Calculated results with some random noise added

We ran approximate HSE on the Sn(In)–v(Ga) center in CuAu-type In0.5Ga0.5As (chemically ordered alloy) (remark: Sn_In–v_Ga can rearrange into a lower defect; v_Ga can rearrange into a lower defect) and found that its binding energy (positive if they attract) (Sn_In(+1) + v_Ga(-3) → Sn_In–v_Ga(-2)) is 0.69 eV.

When the F(O)–P(Si) center in HfSiO4 (I4_1/amd) is calculated with approximate HSE (remark: some electrons of F_O–P_Si(-6) may be the host's own; F_O–P_Si(-6) may not be converged; the host may rearrange around F_O–P_Si(-6); the host may rearrange around F_O(-1); some electrons of P_Si(-5) may be the host's own; P_Si(-5) may not be converged), the binding energy (positive if they attract) (Fermi level at the conduction band's bottom) is 1.18 eV.

When As on N's site next to C on Ga's site in wurtzite GaN (P63mc) is calculated with approximate HSE (remark: As_N–C_Ga(+1) can rearrange into a lower defect; As_N–C_Ga can rearrange into a lower defect), the binding energy (positive if they attract) (between neutral defects) is 1.53 eV.

When carbon hopping between interstitial positions in Mo is calculated with approximate r²SCAN, the migration barrier (in all three dimensions) is 1.05 eV.

When Sn on C's site next to a vacancy of C in C (Fd-3m) is calculated with approximate HSE, the transition level above valence band (+1/0) is 0.96 eV.

When the Si(Ga)–H(i) center in β-Ga2O3 is calculated with approximate HSE, the binding energy (positive if they attract) (between neutral defects) is 0.07 eV.

When zirconium hopping between interstitial positions in hexagonal La2O3 (net charge +4) is calculated with approximate r²SCAN, the migration barrier (within the (0 0 1) plane) is 1.29 eV.

We ran approximate HSE on the Mg(Al)–Zn(Al) center in α-Al2O3 (R-3c) and found that its binding energy (positive if they attract) (Mg_Al(0) + Zn_Al(+1) → Mg_Al–Zn_Al(+1)) is 0.12 eV.

We ran approximate HSE on the v(W)–H(i) center in 2H-WSe2 (remark: at or just beyond a band edge in HSE06) and found that its transition level above valence band (-2/-3) is 1.78 eV.

We ran approximate HSE on the Mg(Ga)–Li(i) center in GaAs and found that its binding energy (positive if they attract) (Mg_Ga(-1) + Li_i(+1) → Mg_Ga–Li_i(0)) is 0.4 eV.

When nitrogen hopping between interstitial positions in AlAs (net charge 0, unpaired electrons: 1) is calculated with approximate r²SCAN, the migration barrier (in all three dimensions) is 1.5 eV.

We ran approximate HSE on the Al(Si)–O(i) center in β-Si3N4 (remark: the host may rearrange around Al_Si–O_i(-3); the host may rearrange around O_i(-2)) and found that its binding energy (positive if they attract) (Al_Si(-1) + O_i(-2) → Al_Si–O_i(-3)) is -0.75 eV.

We ran approximate HSE on Si on B's site next to a vacancy of N in BN (F-43m) (remark: v_N can rearrange into a lower defect) and found that its binding energy (positive if they attract) (Si_B(-1) + v_N(-1) → Si_B–v_N(-2)) is 7.04 eV.

When O on N's site next to a vacancy of N in Si2N2O (Cmc21) is calculated with approximate HSE (remark: v_N can rearrange into a lower defect), the binding energy (positive if they attract) (O_N(+1) + v_N(-1) → O_N–v_N(0)) is 2.21 eV.

We ran approximate HSE on the v(O)–v(Sc) center in cubic Sc2O3 (Ia-3) (remark: the host may rearrange around v_O–v_Sc(+2)) and found that its binding energy (positive if they attract) (v_O(+2) + v_Sc(0) → v_O–v_Sc(+2)) is 1.24 eV.

When the Zn(Si)–Fe(i) center in Si is calculated with approximate HSE, the binding energy (positive if they attract) (between neutral defects) is 1.84 eV.

When the As(Si)–N(O) center in α-quartz SiO2 (P3_221) is calculated with approximate HSE (remark: the host may rearrange around As_Si–N_O(-2)), the transition level below conduction band (0/-2) is 1.67 eV.

When the Si(Hf)–Si(Hf) center in monoclinic HfO2 is calculated with approximate HSE, the binding energy (positive if they attract) (Si_Hf(0) + Si_Hf(+1) → Si_Hf–Si_Hf(+1)) is 0.79 eV.

When C on Ge's site next to Si on Ge's site in diamond-cubic Ge (Fd-3m) is calculated with approximate HSE, the binding energy (positive if they attract) (Fermi level at the conduction band's bottom) is -0.14 eV.

We ran approximate HSE on a complex of arsenic replacing silicon and vanadium replacing silicon in 4H-SiC (P6_3mc) and found that its transition level above valence band (+2/+1) is 0.84 eV.

We ran approximate HSE on F on O's site next to N on O's site in monoclinic ZrO2 (P21/c) and found that its binding energy (positive if they attract) (F_O(0) + N_O(-1) → F_O–N_O(-1)) is 0.11 eV.

When hafnium hopping between interstitial positions in anatase TiO2 (net charge +4) is calculated with approximate r²SCAN, the migration barrier (in all three dimensions) is 1.77 eV.

We ran approximate HSE on the C(O)–v(O) center in ordered Hf0.5Zr0.5O2 (Pc) (chemically ordered alloy) and found that its transition level above valence band (+2/0) is 3.06 eV.

We ran approximate r²SCAN on diffusion of tantalum-site gold via tantalum vacancies in WC-type TaN and found that its migration barrier (within the (0 0 1) plane) is 2.88 eV.

We ran approximate HSE on Ga on Al's site next to interstitial N in wurtzite AlN (P63mc) and found that its transition level above valence band (+2/+1) is 0.52 eV.

When tin hopping between interstitial positions in garnet Y3Al5O12 (net charge +4) is calculated with approximate r²SCAN (remark: r2SCAN's barrier changed by -0.30 eV from the smaller supercell to the larger, so it may not be converged in the cell's size; In r2SCAN a form with the displaced host atom further from the guest, or the host further rearranged, lies up to 0.2 eV below the lowest compact form), the migration barrier (in all three dimensions) is 1.8 eV.

When the Ca(La)–Mg(Al) center in rhombohedral perovskite LaAlO3 is calculated with approximate HSE, the binding energy (positive if they attract) (Ca_La(-1) + Mg_Al(-1) → Ca_La–Mg_Al(-2)) is -0.17 eV.

We ran approximate HSE on Zr migration by the interstitial mechanism in YF3 (Pnma) (orthorhombic, charge +2, unpaired electrons: 2) (remark: If the spin changes on the way, to 0 unpaired electrons, the barrier in r2SCAN could be as low as 1.15 eV, or lower if opposite spins part; If the spin changes on the way, to 0 unpaired electrons, the barrier in HSE06 could be as low as 1.09 eV, or lower if opposite spins part) and found that its migration barrier (along [0 1 0]) is 1.28 eV.

When diffusion of oxygen-site nitrogen via oxygen vacancies in zircon-type ZrSiO4 (singly negative) is calculated with approximate r²SCAN (remark: At the highest saddle the closed shell isn't the lowest electronic state), the migration barrier (in all three dimensions) is 3.81 eV.

We ran approximate HSE on the C(S)–v(Mo) center in 2H-MoS2 (P6_3/mmc) (remark: C_S–v_Mo(-2) can rearrange into a lower defect; C_S–v_Mo can rearrange into a lower defect) and found that its transition level below conduction band (-1/-2) is 0.32 eV.

We ran approximate HSE on hydrogen hopping between interstitial positions in zinc-blende ZnS (singly negative) and found that its migration barrier (in all three dimensions) is 1.37 eV.

When the Sb(Si)–v(Ge) center in zinc-blende Si0.5Ge0.5 (chemically ordered alloy) is calculated with approximate HSE (remark: Sb_Si–v_Ge(0) can rearrange into a lower defect; Sb_Si–v_Ge can rearrange into a lower defect; v_Ge(-1) can rearrange into a lower defect), the binding energy (positive if they attract) (Sb_Si(+1) + v_Ge(-1) → Sb_Si–v_Ge(0)) is 1.74 eV.